Surrogate-model predictions

According to surrogate DFT-r2SCAN, Mn_{i} diffusion in AlN (singly positive) has a migration barrier of 2.53 eV.